Estimates for ideal, clean interfaces

## HfMo2(100) [Fd-3m]/Y3Ge4(001) [Cmcm] stack
ML-r2SCAN+rVV10 results
W_sep: 3.79 J m-2

## Fm-3m Pd(111) on Imm2 SrSi6N8(010)
ML-r2SCAN+rVV10 results
remark: this method failed a lab check: work of separation
W_sep: 2.7 J m-2

## Hf(0001) in contact with NiGe(111)
ML-r2SCAN+rVV10 results
remark: this method has passed no lab check, and failed one on pairs that react
W_sep: 3.81 J m-2

## Os(10-11) [P63/mmc]/AlPO4(0001) [P3121] stack
ML-r2SCAN+rVV10 results
remark: this method failed a lab check: work of separation
W_sep: 1.74 J m-2